Al$_4$Cr (010) surface (space group #8) by ML-r²SCAN -> adsorption energy of F by r2SCAN -1.94 eV
Cd(0001) on NbN(001) (rock salt structure) by ML-r2SCAN+rVV10 (remark: this method failed a lab check) -> work of separation 1.12 J/m²
Mo$_3$Ag$_2$Br$_3$O$_6$F$_2$ (space group #10) by ML-r²SCAN -> shear modulus 19.6 GPa
a-Hf$_{0.64}$Zr$_{0.29}$Ba$_{0.07}$O$_{1.93}$ by ML-r2SCAN+rVV10 (remark: a learned potential made the glass) -> formation energy -3.70 eV/atom
CrSb3O9 (space group C2/c) by ML-r2SCAN+U -> electron effective mass 0.42 m_e
amorphous Te57Nb35Ti8 oxide by ML-r2SCAN+rVV10 (remark: a learned potential made the glass) -> density 5.05 g/cm³
Sr2Sn2PN3 (space group P21/m) by ML-r²SCAN -> predicted band gap 1.36 eV
Pnnm CuSe$_2$(010) grown on Fm$\bar{3}$m PbS(110) by ML-r2SCAN+rVV10 (remark: this method failed a lab check) -> work of separation 0.44 J/m²
Sr4Ir3CN8 (space group Pca21) by ML-r²SCAN -> electron effective mass 1.66 m_e
Co$_{72}$Hf$_{17}$W$_{11}$ metallic glass by ML-r²SCAN (remark: a learned potential made the glass) -> formation energy 0.05 eV/atom
V$_4$RhNi$_3$ (011) surface (space group #6) by ML-RPBE -> adsorption energy of H by RPBE -0.72 eV
Y16ZnNi7Pt8O48 (space group P-1) by ML-r2SCAN+U -> bulk modulus 183 GPa
Al$_2$MgSiAs$_4$ (space group #63) by ML-GW (G0W0 from HSE06) -> predicted band gap 1.90 eV
TeSe2 (space group Pbca), Sb on Te's site, in the growth that favours it most by ML-r2SCAN+rVV10 with HSE06 band edges (remark: further charges may be stable) -> formation energy with Fermi level in mid gap 0.42 eV
TlY(AsO4)2 (space group I-4m2) by ML-HSE -> predicted band gap 3.45 eV
InAs0.4375P0.5625/GaAs0.625Sb0.375 on GaSb(110) by ML-HSE06 with spin–orbit coupling (remark: this method failed a lab check) -> electron barrier from the first layer into the second -0.01 eV
Pm$\bar{3}$m CoGa(110) grown on P6$_3$/mmc V$_2$AlC(0001) by ML-r2SCAN+rVV10 (remark: this method failed a lab check) -> work of separation 4.77 J/m²
Ba2MgO3 (space group C2/c), (100) surface by ML-r²SCAN -> surface energy 0.77 J/m2
Cu(001) on MgCO3(10−14) (calcite structure) by ML-r2SCAN+rVV10 with HSE06 band edges -> electron barrier 2.53 eV
dicalcium cuprate (Ca$_2$CuO$_3$) (space group #71), (011) facet, from the bulk band edges by ML-r²SCAN -> ionization potential 2.57 eV
Bi3IrO7 (space group P-1), neutral Bi vacancy, Bi-rich by ML-r²SCAN -> formation energy 3.78 eV
largely disordered MgTa on amorphous HfO2 by ML-r²SCAN (remark: a learned potential made the glass) -> unrelaxed work of separation 2.93 J/m²
Ag$_2$NaSbS$_4$ (space group #121) by ML-DD-r2SCANH with spin-orbit coupling -> predicted band gap 1.88 eV
AuLaSrTe$_2$S (space group #60) by ML-r2SCAN+rVV10 -> shear modulus 22.9 GPa
Sc3CdAlS7 (space group P-1), at 300 K by ML-r²SCAN -> isotopically pure lattice thermal conductivity 1.91 W/(m K)
1L-α-In$_2$Se$_3$ (tetrahedral In down) contacted by PtTe by ML-r2SCAN+rVV10 with HSE06 band edges (remark: this method failed a lab check) -> electron barrier 0.75 eV
Al$_2$YN$_3$ (space group #36) by ML-r²SCAN -> predicted band gap 2.76 eV
Ge$_{14}$H$_{18}$O$_8$ (space group #4) by ML-HSE -> predicted band gap 2.89 eV
a-B$_{31}$Te$_{69}$ by ML-r2SCAN with HSE06's shift (remark: a learned potential made the glass; this method failed a lab check) -> predicted Tauc gap 1.01 eV
In$_4$Co$_5$Ir (space group #123) by ML-r²SCAN -> plasma frequency 3.13 eV
NiTaSi (space group #216) by ML-GGA-PBEsol -> resistivity at 300 K 69 μΩ cm
Ba$_3$H$_2$Si$_2$O$_6$ (space group #164), native Ba interstitial by ML-r2SCAN with HSE06 band edges (remark: further charges may be stable) -> transition level above valence band (+1/0) 4.80 eV